# Surrogate-model predictions for possibly hypothetical materials

Task: estimate the ML-r2SCAN result for AgZnP in R3m.
Answer: ħω_p 1.40 eV